Compound  Symmetry  Functional  Remark  Result
hafnium titanium nitride Hf<sub>2</sub>Ti<sub>2</sub>N<sub>3</sub>  C2/m, #12  ML-DFT (r2SCAN)  -  plasma frequency 3.6 eV
amorphous Sn86In10Zr4 oxide  -  ML-r2SCAN with HSE06's shift  a learned potential made the glass; this method failed a lab check  estimated Tauc gap 2.3 eV